# Output of a DFT surrogate for known or invented materials (not simulated directly)

| formula | symmetry | method | remark | highest-frequency Γ mode without LO–TO splitting [cm^-1] |
|---|---|---|---|---|
| NaTaO3 | #167 | ML-r2SCANh | without LO-TO splitting | 952 |
| RhWO4 | #65 | ML-r2SCAN+U | without LO-TO splitting | 807 |
| Na2TiCr2FeO10 | #15 | ML-r2SCAN+U | without LO-TO splitting | 936 |
| MgBe3Cd4Se8 | #2 | ML-r²SCAN | without LO-TO splitting | 511 |
| BaLaMnVO6 | #1 | ML-r2SCAN+U | without LO-TO splitting | 748 |
| Cu2NdRuO6 | #14 | ML-r²SCAN | without LO-TO splitting | 684 |
| Na2CuP | #62 | ML-r2SCAN+rVV10 | without LO-TO splitting | 390 |
| Ca4CrGe3O12 | #2 | ML-r2SCAN+U | without LO-TO splitting | 829 |
| LiPtRhO4 | #11 | ML-r²SCAN | without LO-TO splitting | 635 |
| Li11TiSb5 | #8 | ML-r²SCAN | without LO-TO splitting | 416 |
| Rb3KTh2Se6 | #12 | ML-r²SCAN | without LO-TO splitting | 182 |
| SnBrF | #62 | ML-r2SCAN+rVV10 | without LO-TO splitting | 350 |
| NiGa(BPd3)2 | #2 | ML-r2SCAN+U | without LO-TO splitting | 580 |
| CuHfO3 | #9 | ML-r2SCAN+U | without LO-TO splitting | 738 |
| LiCdAlF6 | #62 | ML-r²SCAN | without LO-TO splitting | 686 |
| AlPa3N6 | Cmc21 | ML-r2SCANh | without LO-TO splitting | 777 |
| TlAgTiTe3 | #2 | ML-r2SCAN+rVV10 | without LO-TO splitting | 241 |
| TlNiP3O9 | R3 | ML-r2SCAN+U | without LO-TO splitting | 1284 |
| Ag2MgSnS4 | #121 | ML-HSE | without LO-TO splitting | 369 |
| Sr4Nb2O9 | P-3c1 | ML-r²SCAN | without LO-TO splitting | 749 |
| NaBi2 | #71 | ML-r²SCAN | without LO-TO splitting | 135 |
| BaLa2Se4 | #227 | ML-r2SCAN+rVV10 | without LO-TO splitting | 185 |
| ScBO3 | P-62c | ML-PBE0 | without LO-TO splitting | 1330 |
| KAmBi2Cl2O7 | #123 | ML-r²SCAN | without LO-TO splitting | 763 |
| TlCuZrO3 | #63 | ML-r²SCAN | without LO-TO splitting | 690 |
| CsIn2TaO6 | #88 | ML-HSE | without LO-TO splitting | 833 |
| In3As4Se9 | #163 | ML-r2SCAN+rVV10 | without LO-TO splitting | 262 |
| MgScAlSe4 | #74 | ML-r²SCAN | without LO-TO splitting | 360 |
| MoNi3 | #55 | ML-r²SCAN | without LO-TO splitting | 273 |
| BeF2 | C2/c | ML-PBEsol+U | without LO-TO splitting | 938 |
| Cr2Fe3Ge3Pt4 | #164 | ML-r²SCAN | without LO-TO splitting | 251 |
| Ag3TaTe3Se | #2 | ML-r2SCAN+rVV10 | without LO-TO splitting | 243 |